TiZn$_2$ in contact with GaP (001) by ML-DFT (r2SCAN) => interface energy E$_{int}$ 0.3 J m-2
TiAl in contact with ZnS (001) by ML-DFT (r2SCAN) => interface energy E$_{int}$ 0.0 J m-2